Crystal, Theory, Interface energy [J/m²]
RhSi on top of O-terminated diamond(110), ML-r²SCAN, -0.5